Learned estimates of DFT results for real and hypothetical materials (not calculations).

ML-r2SCAN with HSE06 band edges run on V2AlC–ZnO(000-1) interface (remark: this method failed a lab check) finished: electron barrier = -0.04 eV
ML-r2SCAN+rVV10 run on TlSb3Se6 (space group P21/m), (10-3) surface finished: surface energy = 0.27 J/m²
ML-r2SCAN with HSE06 band edges run on Ba2ZnN2 (space group I4/mmm, no. 139), promethium on the barium site (PmBa), in the growth limit that most favours this defect (remark: further charges may be stable) finished: formation energy with Fermi level in mid gap = -0.03 eV
ML-r2SCAN+rVV10 run on amorphous 67.5ZnO-32.5P2O5 (mol%) (remark: a learned potential made the glass) finished: density = 3.66 g/cm³
ML-r2SCAN, quasi-harmonic to first order run on Cr6Cu17Ag34 (space group R-3, no. 148) finished: mean linear thermal expansion at 300 K by r2SCAN = 18.5 10⁻⁶/K
an ML model of the study of adsorption in HSE06+D4 (starting from r2SCAN's structures) run on Hf5Si3(101) surface (space group I4/mcm, no. 140) finished: adsorption energy of H by HSE06+D4 = -1.45 eV
ML-r2SCAN+rVV10 run on hexagonal NbAu2(10-10) grown on rhombohedral MoS2(0001), lattice match 2 (remark: this method failed a lab check) finished: work of separation = 1.88 J/m²
ML-r²SCAN run on Fe15Al32 (space group P4/mmm, no. 123) finished: plasma frequency = 1.47 eV
ML-r²SCAN run on Nb2Rh3In(113) surface (space group P4/mmm, no. 123) finished: work function = 4.31 eV
ML-r²SCAN run on YOF (space group P21/c) finished: mean electron mass = 0.61 electron masses
ML-r²SCAN run on amorphous 56.5ZnO-18.5SnO2-8.7In2O3-16.3HfO2 (mol%) (remark: a learned potential made the glass) finished: static dielectric constant = 15.6
ML-r2SCAN with HSE06 band edges run on Al2SiO5 (space group P-1), P on Si's site (remark: further charges may be stable) finished: transition level above valence band (0/-1) = 6.34 eV
ML-r2SCAN+rVV10 run on K3Rb5UBi2Se10S2 (space group Cc, no. 9) finished: energy of formation = -1.13 eV per atom
ML-r²SCAN run on Ni5Ir (space group Amm2, no. 38) finished: plasma frequency = 4.71 eV
ML-r²SCAN run on DySe2 (space group P4/nmm, no. 129) finished: energy of formation = -1.82 eV per atom
ML-r²SCAN run on V10Mo (space group C2/m, no. 12) finished: plasma frequency = 4.56 eV